These calculated values have been blurred a little, so none is exact.

The entry for the hydrogen-fluorine pair (H(i)–F(O)) in InGaZnO4 (IGZO) (P2/m, ordered alloy structure) records the approximate HSE06 hybrid DFT E_bind (neutral pair from neutral constituents, > 0 is attractive) as about -0.7 eV.
For O on N's site next to Sn on Ga's site in wurtzite GaN (P63mc), we find the approximate HSE06 hybrid DFT E_bind (neutral pair from neutral constituents, > 0 is attractive) to be about 0.35 eV.
For the vacancy-carbon pair (Vac(B)–C(N)) in h-boron nitride (P6_3/mmc) (remark: C_N–v_B(0) can rearrange into a lower defect; C_N–v_B can rearrange into a lower defect; v_B can rearrange into a lower defect), the E_bind (neutral pair from neutral constituents, > 0 is attractive) expected from approximate HSE06 hybrid DFT is 2.3 eV.
For Ti on Hf's site next to Y on Hf's site in HfO2 (Pca21), we find the approximate HSE06 hybrid DFT E_bind (neutral pair from neutral constituents, > 0 is attractive) to be 0.84 eV.
Approximate HSE06 hybrid DFT predicts the E_bind (neutral pair from neutral constituents, > 0 is attractive) for the selenium-beryllium pair (Se(As)–Be(Ga)) in GaAs (gallium arsenide) to be 2.0 eV.
The approximate HSE06 hybrid DFT result for the E_bind (neutral pair from neutral constituents, > 0 is attractive) of the vacancy-chlorine pair (Vac(O)–Cl(O)) in m-zirconia is 0.4 eV.
